ML estimates for materials that may not exist (not calculations):

Within ML-r2SCAN+rVV10, bilayer MgBr2 (remark: this method failed a lab check) is found to have a work of separation of 0.17 J/m².

Within ML-r2SCAN+rVV10, bilayer OS (remark: this method failed a lab check) is found to have a work of separation of 0.23 J/m².

bilayer Cr3Se4 was studied in ML-r2SCAN+rVV10 (remark: this method failed a lab check), where its work of separation equals 0.37 J/m².

bilayer CoInSe4 was studied in ML-r2SCAN+rVV10 (remark: this method failed a lab check), where its work of separation equals 0.46 J/m².

bilayer CaAsSe3 was studied in ML-r2SCAN+rVV10 (remark: this method failed a lab check), where its work of separation equals 0.25 J/m².

bilayer TaS2Br2 was studied in ML-r2SCAN+rVV10 (remark: this method failed a lab check), where its work of separation equals 0.22 J/m².

Within ML-r2SCAN+rVV10, bilayer HfSiI (remark: this method failed a lab check) is found to have a work of separation of 0.32 J/m².

Within ML-r2SCAN+rVV10, bilayer Zr5P2S4 (remark: this method failed a lab check) is found to have a work of separation of 0.37 J/m².